Surrogate-model predictions

Crystal & Theory & Remark & Work of separation [J/m^2] \\
\hline
TiN (100) (Fm$\bar{3}$m) on a Sr$_3$As$_4$ (110) (Fdd2) substrate & estimated r2SCAN+rVV10 & this method failed a lab check: work of separation & 0.77 \\
TaAs (103) (I4$_1$md) on a SrCaGe (001) (Pnma) substrate & estimated r2SCAN+rVV10 & this method failed a lab check: work of separation & 1.52 \\
GaP (110) (F$\bar{4}$3m) on a Ca$_3$BiN (110) (Pm$\bar{3}$m) substrate & estimated r2SCAN+rVV10 & - & 0.87 \\
HoTl (100) (Pm$\bar{3}$m) on an YMg (110) (Pm$\bar{3}$m) substrate & estimated r2SCAN+rVV10 & - & 2.18 \\
Ni$_2$Si (001) (Pnma) on a Nb$_2$O$_5$ (100) (C2/c) substrate & estimated r2SCAN+rVV10 & this method failed a lab check: work of separation & 1.33 \\
MnO$_2$ (100) (P4$_2$/mnm) on a DyNiSb (100) (F$\bar{4}$3m) substrate & estimated r2SCAN+rVV10 & - & 2.56 \\
Ti$_5$Si$_3$ (0001) (P6$_3$/mcm) on a Tc (0001) (P6$_3$/mmc) substrate & estimated r2SCAN+rVV10 & - & 4.95 \\
I-43d Cu15Si4(100) on P63/mmc Zn(0001) & estimated r2SCAN+rVV10 & - & 2.2 \\
TiAl$_3$ (101) (I4/mmm) on a TeO$_2$ (100) (P4$_1$2$_1$2) substrate & estimated r2SCAN+rVV10 & this method failed a lab check: work of separation & 3.07 \\
Ca$_2$Si (001) (Pnma) on a Ba$_2$OTe (001) (P4/nmm) substrate & estimated r2SCAN+rVV10 & - & 0.49 \\
LiZn (100) (Fd$\bar{3}$m) on a Li$_3$TaO$_4$ (001) (C2/c) substrate & estimated r2SCAN+rVV10 & this method failed a lab check: work of separation & 1.16 \\
LaB$_6$ (111) (Pm$\bar{3}$m) on a ZrPtGe (101) (Pnma) substrate & estimated r2SCAN+rVV10 & - & 2.21 \\
I41/amd Sn(110) on Pm-3m YB6(110) & estimated r2SCAN+rVV10 & - & 1.54 \\
Pd (001)/Pd$_2$Si (10$\bar{1}$1) interface & estimated r2SCAN+rVV10 & this method has passed no lab check, and failed one on pairs that react & 3.49 \\
PdAs$_2$ (110) (Pa$\bar{3}$) on an YRh$_2$ (110) (Fd$\bar{3}$m) substrate & estimated r2SCAN+rVV10 & - & 3 \\
SrHfO$_3$ (010) (Pnma) on a BaTiO$_3$ (100) (Amm2) substrate & estimated r2SCAN+rVV10 & - & 3.13 \\
Ti$_4$O$_5$ (001) (I4/m) on a Co (0001) (P6$_3$/mmc) substrate & estimated r2SCAN+rVV10 & - & 3.16 \\
Ta$_3$B$_2$ (110) (P4/mbm) on a Nb (110) (Im$\bar{3}$m) substrate & estimated r2SCAN+rVV10 & - & 5.61 \\
BeO (11$\bar{2}$0) (P6$_3$mc) on a BP (100) (F$\bar{4}$3m) substrate & estimated r2SCAN+rVV10 & - & 1.47 \\
TiSe$_2$ (0001) (P$\bar{3}$m1) on a MgRh$_2$O$_4$ (111) (Fd$\bar{3}$m) substrate & estimated r2SCAN+rVV10 & this method failed a lab check: work of separation & 1.4 \\
I4/mmm ZrH2(112) on Pm-3m HoHg(110) & estimated r2SCAN+rVV10 & - & 2.11 \\
I4/mcm CoSn2(110) on Fd-3m HfMo2(111) & estimated r2SCAN+rVV10 & - & 4.42 \\
AcH$_2$ (111) (Fm$\bar{3}$m) on a RbNdO$_2$ (0001) (R$\bar{3}$m) substrate & estimated r2SCAN+rVV10 & this method failed a lab check: work of separation & 0.17 \\
Co (0001) (P6$_3$/mmc) on an InTe (100) (Fm$\bar{3}$m) substrate & estimated r2SCAN+rVV10 & - & 1.84 \\
Cu (111) (Fm$\bar{3}$m) on a SiSe$_2$ (010) (Ibam) substrate & estimated r2SCAN+rVV10 & this method failed a lab check: work of separation & 0.48 \\
NdB$_6$ (111) (Pm$\bar{3}$m) on a ZrTe$_2$ (0001) (P$\bar{3}$m1) substrate & estimated r2SCAN+rVV10 & - & 0.46 \\
Nd$_2$O$_2$S (0001) (P$\bar{3}$m1) on a BN (0001) (P6$_3$/mmc) substrate & estimated r2SCAN+rVV10 & - & 0.26 \\
P6222 NbGe2(0001) on Pm-3n Nb3Au(111) & estimated r2SCAN+rVV10 & - & 3.74 \\
Fm-3m ScS(100) on Pnma SrHfO3(010) & estimated r2SCAN+rVV10 & this method failed a lab check: work of separation & 0.94 \\
SrPd$_5$ (10$\bar{1}$0) (P6/mmm) on a TaRu (101) (P4/mmm) substrate & estimated r2SCAN+rVV10 & - & 4.46 \\
Ir$_2$P (110) (Fm$\bar{3}$m) on an AlSb (110) (F$\bar{4}$3m) substrate & estimated r2SCAN+rVV10 & this method failed a lab check: work of separation & 2.37 \\
CoGe$_2$ (111) (Cmce) on a GaP (100) (F$\bar{4}$3m) substrate & estimated r2SCAN+rVV10 & this method failed a lab check: work of separation & 2.05 \\